VRb3O4(011) surface in Pnma; ML-r2SCAN+U; ionization energy: 4.42 eV